Estimated by a model fitted to DFT

At the ML-predicted r2SCAN+rVV10 level, RuS$_{2}$ (100) [Pa$\bar{3}$] on a ZnSe (100) [F$\bar{4}$3m] substrate shows an interface separation energy of 1.09 J/m2.
At the ML-predicted r2SCAN+rVV10 level, Ta (110) [Im$\bar{3}$m] on a VP (10$\bar{1}$0) [P6$_{3}$/mmc] substrate shows an interface separation energy of 4.29 J/m2.
According to ML-predicted r2SCAN+rVV10, P-6m2 WC(10-10) on Fddd RuGa2(111) (remark: this method failed a lab check: work of separation) has an interface separation energy of 2.72 J/m2.
According to ML-predicted r2SCAN+rVV10, Y$_{2}$GeO$_{5}$ (20$\bar{1}$) [C2/c] on a Nb$_{2}$O$_{5}$ (001) [C2/c] substrate has an interface separation energy of 1.56 J/m2.
At the ML-predicted r2SCAN+rVV10 level, Pd$_{2}$Si (11$\bar{2}$1) [P$\bar{6}$2m] on a CuGaTe$_{2}$ (110) [I$\bar{4}$2d] substrate (remark: this method failed a lab check: work of separation) shows an interface separation energy of 1.16 J/m2.
At the ML-predicted r2SCAN+rVV10 level, Sr (10$\bar{1}$1) [P6$_{3}$/mmc] on a Ni$_{5}$Ge$_{3}$ (110) [C2] substrate shows an interface separation energy of 2.14 J/m2.
At the ML-predicted r2SCAN+rVV10 level, Bi$_{2}$O$_{2}$Te (103) [I4/mmm] on a LaCuO$_{2}$ (01$\bar{1}$2) [R$\bar{3}$m] substrate shows an interface separation energy of 0.8 J/m2.
According to ML-predicted r2SCAN+rVV10, Co (100) [Fm$\bar{3}$m] on a Mg (0001) [P6$_{3}$/mmc] substrate has an interface separation energy of 2.73 J/m2.